Machine-learning estimates, not calculations

- Fm-3m Pb(100) on P-6m2 MoP(10-10): surrogate r2SCAN+rVV10 work of separation W_sep 1.33 J/m2
- Hf3Al3C5(0001)/palladium(110) junction: surrogate r2SCAN+rVV10 work of separation W_sep 4.61 J/m2